Properties predicted by machine learning for real and hypothetical materials (not first-principles results):

CaFe2O4-type O4SrY2, N_O, in the growth that favours it most; ML-r2SCAN with HSE06 band edges (remark: further charges may be stable); formation energy with Fermi level in mid gap: 1.4 eV
a-Al0.66Hf0.24Si0.1O0.668N0.668; ML-r2SCAN+rVV10 (remark: a learned potential made the glass); formation energy: -2.3 eV/atom